Estimates for ideal, clean interfaces

ML-predicted r2SCAN+rVV10 predicts that Pnma Ca2GeO4(100) on P-1 HfZrO4(101) [baddeleyite (-101)] has a work of separation W_sep of 2.06 J/m².
ML-predicted r2SCAN+rVV10 predicts that the Fm-3m palladium(100)/P6/mmm hafnium diboride (0001) interface has a work of separation W_sep of 6.15 J/m².
ML-predicted r2SCAN+rVV10 gives P-421m AgYTe2(100) on F-43m BP(100) a work of separation W_sep of 1.47 J/m².
ML-predicted r2SCAN+rVV10 gives the Fm-3m iridium(111)/R-3c gallium fluoride (01-12) interface (remark: this method failed a lab check: work of separation) a work of separation W_sep of 0.68 J/m².
ML-predicted r2SCAN+rVV10 predicts that the P4/mmm BaNb₄O₆(001)/Pnma SrNbO₃(010) interface has a work of separation W_sep of 2.77 J/m².
ML-predicted r2SCAN+rVV10 predicts that R-3m B13C2(01-12) on Pm-3m TiIr3(100) has a work of separation W_sep of 5.72 J/m².
ML-predicted r2SCAN+rVV10 predicts that the P6₃/mmc rhenium(0001)/R-3 zinc metagermanate (0001) interface (remark: this method failed a lab check: work of separation) has a work of separation W_sep of 2.3 J/m².
ML-predicted r2SCAN+rVV10 predicts that the I4/mmm indium(101)/Pm-3n V₃Ge(111) interface has a work of separation W_sep of 2.79 J/m².
ML-predicted r2SCAN+rVV10 predicts that the Pnma thorium diselenide (101)/P2₁/c arsenic trisulfide (010) interface has a work of separation W_sep of 0.28 J/m².
ML-predicted r2SCAN+rVV10 predicts that the P6₃/mmc molybdenum ditelluride (0001)/R-3m KYS₂(0001) interface has a work of separation W_sep of 0.2 J/m².
ML-predicted r2SCAN+rVV10 gives the I-42d silver indium selenide (101)/F-43m HoAuSn(110) interface a work of separation W_sep of 1.42 J/m².
ML-predicted r2SCAN+rVV10 gives I4/m Ga2Te5(100) on Fm-3m Na2O(111) a work of separation W_sep of 0.31 J/m².
ML-predicted r2SCAN+rVV10 gives the Fm-3m titanium nitride (100)/Fm-3m potassium oxide (111) interface (remark: this method failed a lab check: work of separation) a work of separation W_sep of 0.33 J/m².
ML-predicted r2SCAN+rVV10 gives the Im-3m cesium(100)/Fm-3m niobium nitride (100) interface a work of separation W_sep of 0.56 J/m².
ML-predicted r2SCAN+rVV10 gives the P6₃/mmc AlTi₄N₃(0001)/I-4 CZTS(100) interface (remark: this method failed a lab check: work of separation) a work of separation W_sep of 3.17 J/m².
ML-predicted r2SCAN+rVV10 predicts that Fm-3m Al(111) on P42/mnm MnF2(100) (remark: this method failed a lab check: work of separation) has a work of separation W_sep of 0.85 J/m².